Machine-learning estimates, not calculations

orthorhombic HfO2 (space group Pca21), tin–carbon complex (SnHf–CO)
functional: ML-predicted DFT-HSE06
binding energy E_b for (C_O–Sn_Hf)[+4] from C_O[+4] + Sn_Hf[0] (energy cost of separating the pair): 1.02 eV

4H-CSi (space group P63mc), vanadium atom occupying a silicon lattice site neighboring a copper atom occupying a carbon lattice site
functional: surrogate DFT-HSE06
binding energy E_b for (Cu_C–vanadium_Si)[+2] from Cu_C[+1] + vanadium_Si[+1] (energy cost of separating the pair): 0.8 eV

diamond cubic Si (space group Fd-3m), Al on Si's site next to interstitial N
functional: surrogate DFT-HSE06
binding energy E_b for neutral pair from neutral constituents (energy cost of separating the pair): 1.64 eV

alpha-Al2O3 (space group R-3c), sulfur–lanthanum complex (SO–LaAl)
functional: ML-predicted DFT-HSE06
binding energy E_b for (La_Al–S_O)[+4] from La_Al[+1] + S_O[+3] (energy cost of separating the pair): 1.87 eV

quartz (O2Si) (space group P3221), fluorine–cadmium complex (FO–CdSi)
functional: ML-predicted DFT-HSE06
binding energy E_b for neutral pair from neutral constituents (energy cost of separating the pair): 6.6 eV

beta-Ga2O3, silicon–molybdenum complex (SiGa–MoGa)
functional: ML-estimated DFT-HSE06
binding energy E_b for (Mo_Ga–Si_Ga)[+2] from Mo_Ga[+1] + Si_Ga[+1] (energy cost of separating the pair): -0.33 eV

monoclinic ZrO2 (space group P21/c), Cu on Zr's site next to Hf on Zr's site
functional: estimated DFT-HSE06
binding energy E_b for neutral pair from neutral constituents (energy cost of separating the pair): 0.04 eV

wurtzite GaN, scandium–sodium complex (ScGa–NaGa)
functional: ML-estimated DFT-HSE06
binding energy E_b for Fermi energy at the valence band edge (energy cost of separating the pair): 0.06 eV

wurtzite AlN, carbon–sulfur complex (C_i–S_N)
functional: ML-DFT-HSE06
binding energy E_b for (S_N–C_i)[-1] from S_N[+1] + C_i[-2] (energy cost of separating the pair): 1.71 eV

zincblende InP, aluminum–aluminum complex (AlIn–AlIn)
functional: ML-DFT-HSE06
binding energy E_b for (Al_In–Al_In)[0] from Al_In[0] + Al_In[0] (energy cost of separating the pair): -0.1 eV